Neural-network predictions for real and hypothetical materials (not first-principles results)

When In0.0625Al0.8125Ga0.125N/In0.25Ga0.75N on AlN(0001) is calculated with ML-HSE06 with spin–orbit coupling (remark: this method failed a lab check), the electron barrier from the first layer into the second is -1.46 eV.

We ran ML-r²SCAN on the (0 1 0) facet of orthorhombic MgHfPt2Sb2 (space group Pmn21) and found that its surface energy is 1.14 J/m².

We ran ML-r²SCAN on a film of YIn3 on AlSb (001) and found that its interface energy is 0.23 J/m².

When cubic MgMnCr4Se8 (space group F-43m) is calculated with ML-r²SCAN, the hole mass is 1.99 m_e.

We ran ML-GGA-PBEsol on monoclinic GdTaO4 (space group C2/c) and found that its electronic permittivity is 4.90.

We ran ML-HSE on monoclinic CaSnSiS4 (space group P21/m) and found that its estimated band gap is 2.65 eV.

When SnClF (space group Pnma) is calculated with ML-DD-r2SCANH with spin-orbit coupling, the estimated band gap is 4.96 eV.

We ran ML-r²SCAN on a Cr3Sc gate on ZrO2 (remark: a learned potential made the glass) and found that its unrelaxed work of separation is 4.05 J/m².